| compound | symmetry | system | method | remark | result |
|---|---|---|---|---|---|
| 1L-PdSe2 contacted by RhTe2 | - | - | ML-r2SCAN+rVV10 | - | ideal work of separation (unrelaxed) 0.3 J/m2 |
| junction between Sn and In0.375Al0.5Ga0.125As0.875P0.125 on a (001) GaAs substrate | - | - | ML-HSE06 with spin–orbit coupling | this method failed a lab check | valence band step from In0.375Al0.5Ga0.125As0.875P0.125 to Sn 0.9 eV |
| Mg2MoO4 (001) surface | Pbca | - | ML-r²SCAN | - | surface energy 1.2 J/m2 |
| ErSb/β-Ga2O3(001) interface | - | - | ML-r2SCAN with HSE06 band edges | this method failed a lab check; 4f levels left out | n-type Schottky barrier 0.0 eV |
| CoSi2/BAs(110) interface | - | - | ML-r²SCAN | - | interfacial energy per unit area (γ_int) 1.7 J/m2 |
| Ba3HfF10 | Cmcm | Al substituting for Hf | ML-r2SCAN with HSE06 band edges | further charges may be stable | (0/-) level relative to the valence band maximum 3.3 eV |
| Zn3GaAlSe6 | R3 | Ni substituting for Ga | ML-r2SCAN with HSE06 band edges | further charges may be stable | (0/-) level relative to the valence band maximum 0.9 eV |
| CaMn2AsN (111) surface | Cmcm | - | ML-r2SCAN+rVV10 | - | ionization potential 3.8 eV |
| MnO2(110) (P4_2/mnm)/InP(100) (F-43m), lattice match 2 | - | - | ML-r2SCAN+rVV10 with HSE06 band edges | - | valence band step from InP to MnO2 -0.9 eV |
| Pb2AsS | R-3m | - | ML-r2SCAN+rVV10, from the Fermi surface | - | average plasma frequency 5.0 eV |
| ZrC glass (atomic ratio Zr:C = 58:42, ρ = 1.337 g/cm³) | - | - | ML-r2SCAN+rVV10 | a learned potential made the glass | energy of formation -0.3 eV/atom |
| MgY/AlSb(110) interface | - | - | ML-r2SCAN with HSE06 band edges | this method failed a lab check | n-type Schottky barrier 0.7 eV |
| Si2GeSb2Se4 | C2/c | interstitial Sb | ML-HSE06 | further charges may be stable | (+/0) level relative to the valence band maximum 0.7 eV |
| GeSiAsTeSe glass (atomic ratio Ge:Si:As:Te:Se = 40:9:11:5:35) | - | - | ML-r2SCAN+D3 | a learned potential made the glass | predicted gap without tail states 1.3 eV |
| film of PtSi(100) (Pnma) on BaSb2O6(11-20) (P-31m) | - | - | ML-r2SCAN+rVV10 | this method failed a lab check | separation work 2.3 J/m2 |
| (C2H7ON4)(C2N3) | C2/c | - | ML-r2SCAN+rVV10 | - | modulus of rigidity (G) 9 GPa |
| Zr6C5As2 (0001) surface | R-3m | - | ML-r²SCAN | - | WF 5.7 eV |
| LaSc3VRh5 | P4/mmm | - | ML-r²SCAN | - | unscreened plasma frequency 3.3 eV |
| CoZn13/GaN(000-1) interface | - | - | ML-r2SCAN with HSE06 band edges | this method failed a lab check | n-type Schottky barrier 1.6 eV |
| Cs2CuVS4 | Fddd | one copper and one vanadium atom with their lattice sites swapped, charge: 0 | ML-r2SCAN+rVV10 | - | formation energy of a close antisite pair 2.5 eV |
| Na3HPo | Pnma | - | ML-r²SCAN | - | κL (avg., isotopically pure, 300 K, r2SCAN-BTE) 0.8 W m⁻¹ K⁻¹ |
| V2Pt3Al | Cmmm | - | ML-r²SCAN | - | enthalpy of formation -0.8 eV/atom |
| Sc3Ag3As4 | I-43d | - | ML-r²SCAN | - | effective mass (holes) 0.9 mₑ |
| La2MnGaO6 | P2_1/c | - | ML-r2SCAN+U | - | predicted Eg 1.0 eV |
| Mn3Pd | Pmmm | - | ML-r²SCAN | - | unscreened plasma frequency 3.7 eV |
| Ag2Al2Se3S | C2 | - | ML-r2SCAN+rVV10, without spin-orbit coupling, over all directions | - | me* 0.21 mₑ |
| a-N0.8Ti0.2O1.6/1L-MoSe2 stack | - | - | ML-r2SCAN with hybrid band edges | a learned potential made the glass; this method failed a lab check | conduction band offset (N0.8Ti0.2O1.6 relative to MoSe2) 0.4 eV |
| Ag4SnGeAu2 | Pmmn | - | ML-r²SCAN | - | enthalpy of formation 0.0 eV/atom |
| Cd2ZnTe2Se | Imm2 | - | ML-r²SCAN | - | predicted Eg 1.2 eV |
| C7H5V3O6 | P2_1/c | - | ML-r2SCAN+rVV10 | - | effective mass (holes) 8 mₑ |
| Li5PSe4F2 | Amm2 | - | ML-r²SCAN | - | effective mass (holes) 1.0 mₑ |
| Li(110) bonded to YF3(010) (β-YF3 structure) | - | - | ML-r2SCAN+rVV10 | this method failed a lab check | ideal work of separation (W_sep) 0.5 J/m2 |